Learned estimates of DFT results for materials that may not exist

When Ba2GeSe4 [P21/m] is calculated with ML-r2SCAN and r2SCAN+rVV10, the static dielectric constant is 13.0. We ran ML-r2SCAN and r2SCAN+rVV10 on Mg₁₂Zn₅Cd₈Se₂₅ [Pnma] and found that its static dielectric constant is 8.4.